Rough figures, taken from calculations and perturbed at random.

Using approximate r2SCAN with hybrid band edges, we find that the conduction band step from Ge to Mg0.7In0.3O1.15 for a film of amorphous Mg0.7In0.3O1.15 on Ge (remark: a learned potential made the glass; this method failed its lab check) is about 0.53 eV.
For Cd on Ga's site next to Sn on Ga's site in wurtzite GaN (P63mc), we find the approximate HSE06 hybrid DFT pair binding energy for neutral defects (isolated defects minus complex) to be about 3.5 eV.
The approximate HSE06 hybrid DFT value of the pair binding energy for Fermi level in the middle of the gap (isolated defects minus complex) for the (Bi_Si + P_Si) complex in silicon is about -0.30 eV.
Here the (+2/+1) CTL below the CBM for interstitial N in wurtzite AlN (P63mc) is given by approximate HSE06 hybrid DFT as 4.99 eV.
Here the pair binding energy for Fermi level in the middle of the gap (isolated defects minus complex) for the (Sc_Ga + Zn_Ga) complex in gallium nitride is given by approximate HSE06 hybrid DFT as about 0.18 eV.
We report the approximate r2SCAN (VASP, relaxed) dopant segregation energy referenced to the bulk for the antimony impurity occupying silicon site 1, surrounded by 4 Pt, in an amorphous Pt0.50Si0.50 contact layer on silicon (sample 2) as -0.31 eV.
Entry for the (Si_Ga + V_Ga) complex in gallium arsenide: approximate r2SCAN meta-GGA minimum energy found with respect to the nearest pair for charge -2 and defect–defect distance 5.67 Å = 0.3 eV.
Approximate r2SCAN meta-GGA puts the metastable (+5/+4) CTL above the VBM for the (F_O + N_O) complex in monoclinic hafnium oxide (#14) at about 0.27 eV.
At the approximate r2SCAN meta-GGA level, the three-dimensional diffusion barrier (upper limit) for migration of the P interstitial in bulk 2H-tungsten disulfide (#194, q=-1) is 4.15 eV.
For reference, the approximate HSE06 hybrid DFT pair binding energy for neutral defects (isolated defects minus complex) for Ga on Si's site next to interstitial Na in alpha-quartz SiO2 (P3221) is about 6.92 eV.
Estimated valence band step from Al0.5625Ga0.4375As0.125Sb0.875 to In0.5Ga0.5Sb for the Ga0.5In0.5Sb/Al0.5625Ga0.4375As0.125Sb0.875 heterojunction, (001) orientation, at the in-plane lattice constant of AlSb (approximate HSE06 + spin-orbit coupling): about 0.3 eV.
The (0 0 1) in-plane migration barrier that approximate r2SCAN meta-GGA assigns to Ni migration by the interstitial mechanism in LiTaO3 (R3c, rhombohedral, charge +2, unpaired electrons: 2) is 2.46 eV.
Applied to the (O_i + O_i) complex in baddeleyite (zirconia), approximate r2SCAN meta-GGA gives the (−2/−4) CTL above the VBM as about 1.7 eV.
Approximate r2SCAN meta-GGA | the Ag impurity in Al at T = 450 K | lowest site segregation energy ΔE_seg | about -0.3 eV
In approximate dielectric-dependent hybrid + spin-orbit coupling, the valence band step from PbTiO3 to CaHfO3 associated with CaHfO3/PbTiO3 on SrTiO3(001) is -1.4 eV.
